ML-r²SCAN gives Ac4CuHo2O10 (P2_1/c, #14) (remark: 4f moments left out) a log moment slope with log volume of 0.06. ML-r²SCAN predicts that Al2MgFe (P4/mmm, #123) has a log moment slope with log volume of 1.73. ML-r²SCAN gives Ir3Cr2B5 (Imm2, #44) a log moment slope with log volume of 4.90. ML-r²SCAN gives ThCr2Si2-type Co2ScSi2 a log moment slope with log volume of 7.27. ML-r²SCAN gives FeLa2Sr (R3m, #160) a log moment slope with log volume of 0.57. ML-r²SCAN gives Cu4TlS3 (P4/mmm, #123) a log moment slope with log volume of 0.71. ML-r²SCAN gives Ca2Cu2Si3 (Cmcm) a log moment slope with log volume of 0.85. ML-r²SCAN gives V5Al6Sc2Zr5 (P4mm, #99) a log moment slope with log volume of 1.87.